Values estimated by a neural network for possibly hypothetical materials (not calculations).

formula, space group, system, theory, remark, ΔHf (EF = E_VBM + Eg/2) [eV]
Pb2(SO4)F2, #15, "Ho on the Pb site, growth conditions most conducive to defect formation", ML-r2SCAN with HSE06 band edges, further charges may be stable, 0.83
DyRbS2, R-3m, "Ba_Dy, under the most favorable growth conditions for the defect", ML-r2SCAN+rVV10 with HSE06 band edges, further charges may be stable, 0.58